Surrogate-model predictions

According to estimated r2SCAN+rVV10, PrHg(100) (Pm-3m)/GaSe(0001) (P-6m2) (remark: this method failed a lab check: work of separation) has a separation work of 1.52 J m-2. According to estimated r2SCAN+rVV10, Ni2In3(10-10) (P-3m1)/CuS(0001) (P6_3/mmc) has a separation work of 1.7 J m-2. At the estimated r2SCAN+rVV10 level, P21/c Pd7Se2(10-1) on P4/mmm CoPt(100) shows a separation work of 3.5 J m-2. According to estimated r2SCAN+rVV10, ZrW2(111) (Fd-3m)/RuAl2(001) (Fddd) (remark: this method failed a lab check: work of separation) has a separation work of 4.37 J m-2. At the estimated r2SCAN+rVV10 level, TiH2(112) (I4/mmm)/PbTe(100) (Fm-3m) (remark: this method failed a lab check: work of separation) shows a separation work of 1.02 J m-2. According to estimated r2SCAN+rVV10, CuAl(001) (C2/m)/ScSi(010) (Cmcm) has a separation work of 2.65 J m-2. According to estimated r2SCAN+rVV10, P-6m2 WN(10-10) on Cmc21 Gd3GaO6(110) (remark: this method failed a lab check: work of separation) has a separation work of 0.87 J m-2. At the estimated r2SCAN+rVV10 level, RuSi(100) (P2_13)/Ag2GeS3(110) (Cmc2_1) shows a separation work of 1.8 J m-2. According to estimated r2SCAN+rVV10, P-6m2 MoP(10-11) on P4/nbm BaAl2Te4(100) (remark: this method failed a lab check: work of separation) has a separation work of 1.4 J m-2. At the estimated r2SCAN+rVV10 level, Zr5Te4(100) (I4/m)/Ir(110) (Fm-3m) shows a separation work of 3.71 J m-2. According to estimated r2SCAN+rVV10, SiB3(100) (Imma)/AlSb(110) (F-43m) has a separation work of 2.13 J m-2. At the estimated r2SCAN+rVV10 level, Fd-3m C(100) on Fm-3m K2SnCl6(100) shows a separation work of 0.36 J m-2.